Estimated by a model fitted to DFT

According to surrogate r2SCAN+rVV10, Ca<sub>3</sub>V<sub>2</sub>O<sub>8</sub>(201) (C2/m) covered by Re(10-11) (P6<sub>3</sub>/mmc) (remark: this method failed a lab check: work of separation) has a work of separation of 1.85 J/m².

At the surrogate r2SCAN+rVV10 level, CuAl(001) (C2/m) covered by Pt<sub>3</sub>Te<sub>4</sub>(0001) (R-3m) shows a work of separation of 1.19 J/m².

According to surrogate r2SCAN+rVV10, V<sub>3</sub>Ge(111) (Pm-3n) covered by YZn(111) (Pm-3m) has a work of separation of 3.23 J/m².

At the surrogate r2SCAN+rVV10 level, Ti<sub>3</sub>B<sub>4</sub>(001) (Immm) covered by MoSi<sub>2</sub>(101) (I4/mmm) shows a work of separation of 3.96 J/m².

At the surrogate r2SCAN+rVV10 level, P4/mmm FePt(100) on R-3c LaCuO3(01-12) shows a work of separation of 4.34 J/m².

According to surrogate r2SCAN+rVV10, Zr<sub>5</sub>Si<sub>3</sub>(10-10) (P6<sub>3</sub>/mcm) covered by Nb<sub>3</sub>Sn(100) (Pm-3n) has a work of separation of 3.68 J/m².

According to surrogate r2SCAN+rVV10, Pna21 BeSiN2(010) on I41/a SrMoO4(101) has a work of separation of 1.25 J/m².

According to surrogate r2SCAN+rVV10, K<sub>3</sub>Bi(0001) (P6<sub>3</sub>/mmc) covered by HfRu(100) (Pm-3m) (remark: this method failed a lab check: work of separation) has a work of separation of 1.31 J/m².

At the surrogate r2SCAN+rVV10 level, RuP<sub>2</sub>(101) (Pnnm) covered by Th(110) (Fm-3m) (remark: this method failed a lab check: work of separation) shows a work of separation of 3.39 J/m².

According to surrogate r2SCAN+rVV10, In(101) bonded to Al-terminated 211 MAX-type Ti<sub>2</sub>AlC(0001) (remark: this method has passed no lab check, and failed one on pairs that react) has a work of separation of 1.41 J/m².

According to surrogate r2SCAN+rVV10, Sr<sub>2</sub>Si(100) (Pnma) covered by MgSiN<sub>2</sub>(010) (Pna2<sub>1</sub>) has a work of separation of 1.19 J/m².

According to surrogate r2SCAN+rVV10, PrOCl(001) (P4/nmm) covered by LaSn<sub>3</sub>(100) (Pm-3m) (remark: this method failed a lab check: work of separation) has a work of separation of 0.41 J/m².

At the surrogate r2SCAN+rVV10 level, CuAu(101) bonded to Si<sub>3</sub>N<sub>4</sub>(10−10) (β-silicon nitride type) (remark: this method failed its lab check) shows a work of separation of 1.49 J/m².

According to surrogate r2SCAN+rVV10, V(110) (Im-3m) covered by Pd<sub>16</sub>S<sub>7</sub>(110) (I-43m) has a work of separation of 4.62 J/m².

According to surrogate r2SCAN+rVV10, Pm-3m ZrIr3(100) on Pnma NdScO3(101) (remark: this method failed a lab check: work of separation) has a work of separation of 2.54 J/m².

At the surrogate r2SCAN+rVV10 level, Sr<sub>2</sub>Nb<sub>2</sub>O<sub>7</sub>(010) (Cmc2<sub>1</sub>) covered by CuAl<sub>2</sub>(101) (I4/mcm) (remark: this method failed a lab check: work of separation) shows a work of separation of 1.39 J/m².

At the surrogate r2SCAN+rVV10 level, Pm-3m Ti3InN(100) on I-4 ZnIn2Se4(100) (remark: this method failed a lab check: work of separation) shows a work of separation of 1.91 J/m².

According to surrogate r2SCAN+rVV10, VN(100) (Fm-3m) covered by PrMg(100) (Pm-3m) has a work of separation of 2.23 J/m².

According to surrogate r2SCAN+rVV10, ZrMo<sub>2</sub>(100) (Fd-3m) covered by TiSe(10-10) (P6<sub>3</sub>/mmc) has a work of separation of 2.64 J/m².

At the surrogate r2SCAN+rVV10 level, Ti<sub>2</sub>AlN(0001) (P6<sub>3</sub>/mmc) covered by Zr<sub>5</sub>Si<sub>3</sub>(0001) (P6<sub>3</sub>/mcm) shows a work of separation of 4.26 J/m².

According to surrogate r2SCAN+rVV10, Fd-3m LaRh2(111) on Cmcm YGe3(010) has a work of separation of 3.02 J/m².

According to surrogate r2SCAN+rVV10, MnPt(110) (P4/mmm) covered by Zr<sub>2</sub>InN(0001) (P6<sub>3</sub>/mmc) has a work of separation of 4.11 J/m².

According to surrogate r2SCAN+rVV10, KYS<sub>2</sub>(10-14) (R-3m) covered by Ni(111) (Fm-3m) (remark: this method failed a lab check: work of separation) has a work of separation of 1.26 J/m².

According to surrogate r2SCAN+rVV10, Sr<sub>3</sub>V<sub>2</sub>O<sub>8</sub>(01-12) (R-3m) covered by V<sub>2</sub>GaC(0001) (P6<sub>3</sub>/mmc) (remark: this method failed a lab check: work of separation) has a work of separation of 1.5 J/m².

According to surrogate r2SCAN+rVV10, Nb<sub>3</sub>Au(100) (Pm-3n) covered by TiRe(111) (Pm-3m) has a work of separation of 5.66 J/m².

According to surrogate r2SCAN+rVV10, LuMg(100) (Pm-3m) covered by InBi(001) (P4/nmm) has a work of separation of 2.06 J/m².

According to surrogate r2SCAN+rVV10, BP(111)B (F-43m) covered by ZrSe<sub>2</sub>(0001) (P-3m1) has a work of separation of 0.45 J/m².

At the surrogate r2SCAN+rVV10 level, Cmmm BiTi8O7(010) on P63/mmc AlTi4N3(0001) shows a work of separation of 3.35 J/m².

According to surrogate r2SCAN+rVV10, YbSi<sub>2</sub>(11-20) (P6/mmm) covered by Zr<sub>2</sub>Si(211) (I4/mcm) has a work of separation of 2.39 J/m².

At the surrogate r2SCAN+rVV10 level, CoGe<sub>2</sub>(111) (Cmce) covered by Li(110) (Im-3m) shows a work of separation of 2.04 J/m².

According to surrogate r2SCAN+rVV10, TaSb<sub>2</sub>(20-1) (C2/m) covered by Mo<sub>3</sub>B<sub>2</sub>(201) (P4/mbm) has a work of separation of 2.23 J/m².

At the surrogate r2SCAN+rVV10 level, Hf(10-11) (P6<sub>3</sub>/mmc) covered by Ti<sub>3</sub>AlN(100) (Pm-3m) shows a work of separation of 3.77 J/m².